Please note that all values here are machine-learned estimates of the indicated method's results, not actual calculations or measurements. Some random noise has been added.

For reference, the ML-estimated HSE06 binding energy (neutral pair relative to its separate neutral parts, positive if bound) for an interstitial Zn atom and Pd occupying one Cd site side by side in zinc-blende CdTe is 2.56 eV.
We consider an extra Fe atom between lattice sites at an interface site in the HfN/Si(001) stack (remark: an idealized interface), for which the ML-estimated r2SCAN best-site segregation energy (interface minus semiconductor interior) is -2.0 eV.
For the Si2V cluster in germanium, ML-estimated HSE06 gives the total association energy (energy released when the vacancy and all dopants come together, all species neutral) as 0.4 eV.
With ML-estimated r2SCAN, the best-site segregation energy (interface minus semiconductor interior) for Ga substituting for Ge at the interface that Ge(001) forms with Ir2Si (remark: an idealized interface) is about -0.01 eV.
For orthorhombic perovskite-type YAlO3(010) coated with W(110), with 1.0e15 atoms/cm² of S at the boundary (remark: not checked against measurements), we find the ML-estimated r2SCAN work of adhesion (energy per area to part the interface into relaxed surfaces, leaving the impurity where the energy is lower) to be about 0.36 J/m².
The ML-estimated r2SCAN+rVV10 result for the relaxed separation work (lower of the values for leaving the impurity on the film or on the substrate) of the Pd(111)/Hf-ended orthorhombic perovskite-type SrHfO3(101) interface after the addition of 6.8 atoms of Cl per square nanometre (remark: this method failed a lab check: a work of adhesion's change between two substrates) is 0.9 J/m2.
Density functional theory with ML-estimated r2SCAN+rVV10 puts the interfacial work of separation (both surfaces relaxed, impurity retained by the one that binds it more strongly) for the W(110)/S-ended 211 MAX-type Ti2SC(0001) stack with Ti at a coverage of 1.00 ML between the layers (remark: this method has passed no lab check, and failed one on pairs that react) at about 3.94 J/m2.
In the case of a single Cd atom replacing Si with one Mn atom in an interstitial position as its nearest neighbour in SiGe, ordered as zinc blende (the real alloy is random), the pair binding energy (neutral charge states, negative if unbound) from ML-estimated HSE06 is 2.04 eV.
Here the neutral complex binding energy for substitutional Sn on the Si site as a nearest neighbour of Bi occupying one Si site in SiGe, ordered as zinc blende (the real alloy is random) is given by ML-estimated HSE06 as about 0.41 eV.
Within the ML-estimated HSE06 approximation, the defect-pair binding energy (all species neutral, positive for attraction) for one Ni atom in place of a host Ga atom and the N_i defect side by side in GaSb takes the value about 1.22 eV.
ML-estimated HSE06 binding energy for Ni substituting for Hf directly beside a single O vacancy in polar orthorhombic HfO2 (remark: all defects neutral): 4.71 eV.
